Learned estimates of DFT results

Crystal; Space group; Case; Method; Remark; Result
InAl3N4; Cm; indium vacancy defect; ML-r2SCAN with HSE06 band edges; further charges may be stable; E(0/−1) - E_VBM 1.69 eV
AgAuF4(110) on top of CuInS2(110); -; -; ML-r2SCAN+rVV10 with HSE06 band edges; -; VBM of AgAuF4 relative to CuInS2 -1.12 eV